Bi1 Br2 F1 in Immm was studied in ML-r2SCAN+rVV10, where its shear modulus of elasticity equals 12.6 GPa.

KSr2Bi in R-3m was studied in ML-r2SCAN+rVV10, where its shear modulus of elasticity equals 5.5 GPa.

Within ML-r²SCAN, Ac3 H12 Ru4 in C222₁ is found to have a shear modulus of elasticity of 44.3 GPa.

Within ML-r2SCAN+rVV10, Be2GeSiAs4 in Cc is found to have a shear modulus of elasticity of 61 GPa.

Bi2 La1 Na3 Se6 in C2/m was studied in ML-r2SCAN+rVV10, where its shear modulus of elasticity equals 24.2 GPa.

Ni2Sn3O8 in C2/m was studied in ML-r²SCAN, where its shear modulus of elasticity equals 59 GPa.

Ag5 Nd25 S8 Te12 in P4̄2₁m was studied in ML-r2SCAN+rVV10, where its shear modulus of elasticity equals 33.9 GPa.

Within ML-r²SCAN, B8 Ni1 in R3̄m is found to have a shear modulus of elasticity of 149 GPa.